{"formula": "In0.3125Ga0.6875As0.9375P0.0625/In0.5Ga0.5As0.6875P0.3125 heterojunction, coherently strained to (001)-oriented GaAs", "xc": "ML-HSE06 + spin-orbit coupling", "remark": "this method failed a lab check", "electron barrier from the first layer into the second [eV]": 0.06}